Surrogate-model predictions for materials that may not exist.

Crystal	Symmetry	Theory	Ordinary index n_o at 589 nm (E ⊥ c)
trigonal MgPuTiO6	#163	ML-r²SCAN shifted to the HSE06 gap	2.56